Surrogate-model predictions

formula & method & remark & result \\
\hline
film of Co2FeAl (110) [Fm-3m] on BP (110) [F-43m] & ML-r2SCAN+rVV10 & this method failed a lab check: work of separation & interface separation energy 2.89 J m⁻² \\
film of Ni2Si (001) [Pnma] on ZrTe (10-11) [P-6m2] & ML-r2SCAN+rVV10 & - & interface separation energy 3.19 J m⁻² \\
film of NbAs2 (001) [C2/m] on MoSe2 (0001) [P63/mmc] & ML-r2SCAN+rVV10 & this method failed a lab check: work of separation & interface separation energy 0.93 J m⁻² \\
Ce (001)/orthorhombic perovskite-type LaInO3 (001) interface & ML-r2SCAN+rVV10 & this method failed a lab check: a work of adhesion's change between two substrates & work of interfacial separation per unit area 2.98 J m⁻² \\
Fm-3m YP(100) on P42/mnm CoGa3(100) & ML-r2SCAN+rVV10 & - & interface separation energy 1.31 J m⁻² \\
film of Sr2Si (001) [Pnma] on Cu2CdSnS4 (001) [I-42m] & ML-r2SCAN+rVV10 & - & interface separation energy 1.41 J m⁻² \\
film of Co2FeGa (100) [Fm-3m] on InSb (100) [F-43m] & ML-r2SCAN+rVV10 & this method failed a lab check: work of separation & interface separation energy 2.26 J m⁻² \\
film of TaNi3 (001) [Pmmn] on MoC (10-10) [P-6m2] & ML-r2SCAN+rVV10 & - & interface separation energy 5 J m⁻² \\
film of YbIn (100) [Pm-3m] on LuRh2 (111) [Fd-3m] & ML-r2SCAN+rVV10 & - & interface separation energy 3.26 J m⁻² \\
film of PaN (100) [Fm-3m] on Be (0001) [P63/mmc] & ML-r2SCAN+rVV10 & - & interface separation energy 2.24 J m⁻² \\
film of Ti3AlN (110) [Pm-3m] on Nb3Pt (110) [Pm-3n] & ML-r2SCAN+rVV10 & - & interface separation energy 5.43 J m⁻² \\
film of Ti2C (111) [Fd-3m] on GaN (0001)B [P63mc] & ML-r2SCAN+rVV10 & this method failed a lab check: work of separation & interface separation energy 4.83 J m⁻² \\
film of ZrRu (110) [Pm-3m] on WB (001) [I41/amd] & ML-r2SCAN+rVV10 & - & interface separation energy 4.85 J m⁻² \\
film of Zr5Si3 (10-10) [P63/mcm] on CaSO4 (001) [Cmcm] & ML-r2SCAN+rVV10 & this method failed a lab check: work of separation & interface separation energy 0.96 J m⁻² \\
film of Fe3Al (100) [Fm-3m] on MoO2 (100) [P42/mnm] & ML-r2SCAN+rVV10 & - & interface separation energy 2.85 J m⁻² \\
Fm-3m SnF3(100) on P212121 BeO2H2(011) & ML-r2SCAN+rVV10 & - & interface separation energy 0.53 J m⁻² \\